These calculated values have been blurred a little, so none is exact.

Within the approximate HSE06 approximation, the association energy (neutral defects, energy cost of separating the pair) for N on P's site next to a vacancy of P in zinc-blende InP (F-43m) takes the value about -0.08 eV.
Q: What is the approximate r2SCAN three-dimensional migration energy for Zr migration by the interstitial mechanism in SiC (F-43m, 3C, charge +4) (remark: In r2SCAN a form with the displaced host atom further from the guest, or the host further rearranged, lies up to 0.5 eV below the lowest compact form)? A: about 3.19 eV.
For an InOCl/InSe heterobilayer, the electron barrier from InSe into InOCl expected from approximate r²SCAN+rVV10 with HSE06 band edges is -0.56 eV.
Modelling the As-doped a-Ti₀.₃₃Si₀.₆₇/Si contact (sample 3, dopant on Si site 1 in plane 3, with 4 Si neighbors) with approximate r²SCAN (Ansatz, unrelaxed), one finds that the electron barrier height shift is about -0.91 eV.
We consider the Au-In pair (AuSi–InSi) in diamond cubic silicon (Fd3̄m), for which the approximate HSE06 transition level ε(−/2−) measured from the VBM is 1.1 eV.
The table lists the approximate r2SCAN minimum computed energy of the pair at 4.36 Å relative to the pair at its shortest separation (total charge -1) for C on Si's site next to Ga on Si's site in 4H-SiC (P63mc) as about 0.00 eV.
According to approximate r²SCAN+rVV10 with HSE06 band edges, the electron barrier from Ba₅Nb₄O₁₅ into BaMg₂Bi₂ for BaMg₂Bi₂(0001) [P3̄m1]/Ba₅Nb₄O₁₅(0001) [P3̄m1] equals 0.70 eV.
According to approximate r²SCAN+rVV10 with HSE06 band edges, the hole barrier from PbFI into LaOCl for a LaOCl/PbFI heterobilayer (remark: this method failed a lab check: barrier for holes) equals 0.5 eV.
For the electron barrier from CdCN₂ into BaZnF₄ for BaZnF₄(010) [Cmc2₁]/CdCN₂(011̄2) [R3̄m], the approximate r²SCAN+rVV10 with HSE06 band edges value is about -0.6 eV.
According to approximate r2SCAN, the transition level ε(0/−) measured from the VBM for the Be-Ti pair (BeGa–TiGa) in β-gallium oxide (C2/m) equals 2.7 eV.
Turning to N on O's site next to a vacancy of O in hexagonal La2O3 (P-3m1) (remark: a level of N_O–v_O may be missing), the approximate r2SCAN minimum computed energy of the pair at 4.56 Å relative to the pair at its shortest separation (total charge +1) amounts to about 0.1 eV.
The ideal work of separation (W_sep) for CoAl₂O₄(100) [Fd3̄m] on top of GeTe(100) [Fm3̄m], according to approximate r²SCAN+rVV10, is 1.16 J m⁻².
Based on approximate r2SCAN, the monovacancy formation energy for Zn migration by the vacancy mechanism in Ti (P63/mmc, hcp, on Ti's site, paired with a vacancy of Ti) is estimated at about 2.37 eV.
The short answer is that the approximate r²SCAN+rVV10 with HSE06 band edges hole barrier from SrIn₂P₂ into Ge₂Sb₂Te₅ for P63/mmc SrIn2P2(0001) on P-3m1 Ge2Sb2Te5(0001) is -0.31 eV.
Evaluating the transition level ε(2−/3−) measured down from the CBM for Sr on Hf's site next to Ta on Hf's site in HfZrO4 (Pc, an ordered alloy) with approximate HSE06 gives 0.24 eV.
With the approximate HSE06 functional, the association energy (neutral defects, energy cost of separating the pair) for Si on Al's site next to interstitial H in zinc-blende AlAs (F-43m) works out to 2.5 eV.
The approximate HSE06 with spin–orbit coupling electron barrier height shift for In substituting for Ge in the amorphous Ti₀.₅₀(Si,Ge)0.50 contact film on Si₀.₅Ge₀.₅ (site 17 with 5 Ti, 1 Ge and 3 Si neighbors, wide sample 3) is about 0.04 eV.
